Estimated by a model fitted to DFT

| formula | functional | remark | work of separation [J/m²] |
|---|---|---|---|
| In (001) [I4/mmm] with a Bi (0001) [R-3m] overlayer | ML-predicted r²SCAN+rVV10 | - | 0.57 |
| NaInS2 (10-14) [R-3m] with a Sr2Si (001) [Pnma] overlayer | ML-predicted r²SCAN+rVV10 | - | 1.04 |
| DyCl3 (010) [Cmcm] with an YB2 (10-10) [P6/mmm] overlayer | ML-predicted r²SCAN+rVV10 | this method failed a lab check: work of separation | 1.31 |
| NbSi2 (10-10) [P6222] with a Ti3AlN (110) [Pm-3m] overlayer | ML-predicted r²SCAN+rVV10 | - | 4.33 |
| InGaO3 (10-10) [P63/mmc] with a Co2FeAl (111) [Fm-3m] overlayer | ML-predicted r²SCAN+rVV10 | this method failed a lab check: work of separation | 1.78 |
| Ga2O3 (100) [C2/m] with a Ni3N (0001) [P6322] overlayer | ML-predicted r²SCAN+rVV10 | this method failed a lab check: work of separation | 1.29 |
| RuB2 (001) [Pmmn] with a MgPd (111) [Pm-3m] overlayer | ML-predicted r²SCAN+rVV10 | - | 3.07 |
| interface between Rh (111) and KCl (001) | ML-predicted r²SCAN+rVV10 | this method failed a lab check: a work of adhesion's change between two substrates | 0.54 |
| P63/mmc Zr(0001) on P4/mbm Ta3B2(111) | ML-predicted r²SCAN+rVV10 | - | 4.53 |
| TiRe (111) [Pm-3m] with a Nb3Ge (111) [Pm-3n] overlayer | ML-predicted r²SCAN+rVV10 | - | 6.42 |
| GeAsSe (001) [Pnna] with a TmAu (110) [Pm-3m] overlayer | ML-predicted r²SCAN+rVV10 | this method failed a lab check: work of separation | 1.49 |
| interface between Li (110) and SrF2 (111) | ML-predicted r²SCAN+rVV10 | this method failed a lab check: a work of adhesion's change between two substrates | 0.52 |
| BaAgSb (10-10) [P63/mmc] with a CuI (110) [F-43m] overlayer | ML-predicted r²SCAN+rVV10 | - | 0.46 |
| CuGaSe2 (110) [I-42d] with a LaCuOS (001) [P4/nmm] overlayer | ML-predicted r²SCAN+rVV10 | - | 0.88 |
| MgSiAs2 (110) [I-42d] with a Cu3Al (021) [Pmmn] overlayer | ML-predicted r²SCAN+rVV10 | this method failed a lab check: work of separation | 1.63 |
| Al (110) [Fm-3m] with a PdCoO2 (01-12) [R-3m] overlayer | ML-predicted r²SCAN+rVV10 | - | 2.7 |
| YMg (100) [Pm-3m] with a FePt (101) [P4/mmm] overlayer | ML-predicted r²SCAN+rVV10 | - | 3.39 |
| interface between Li (110) and NiGe (111) | ML-predicted r²SCAN+rVV10 | this method has passed no lab check, and failed one on pairs that react | 2.01 |
| BN (110) [F-43m] with a PrMg (110) [Pm-3m] overlayer | ML-predicted r²SCAN+rVV10 | this method failed a lab check: work of separation | 1.51 |
| R-3m Bi2Te3(0001) on P21/c BaO2H2(001) | ML-predicted r²SCAN+rVV10 | - | 0.28 |
| BaO2 (001) [I4/mmm] with an YSi2 (001) [I41/amd] overlayer | ML-predicted r²SCAN+rVV10 | this method failed a lab check: work of separation | 5.28 |
| Mo3B2 (100) [P4/mbm] with an Al (100) [Fm-3m] overlayer | ML-predicted r²SCAN+rVV10 | - | 3.93 |
| interface between Pb (111) and Mo2N (101) | ML-predicted r²SCAN+rVV10 | this method has passed no lab check, and failed one on pairs that react | 1.7 |
| FeCo (110) [Pm-3m] with a Ni3N (0001) [P6322] overlayer | ML-predicted r²SCAN+rVV10 | - | 4.49 |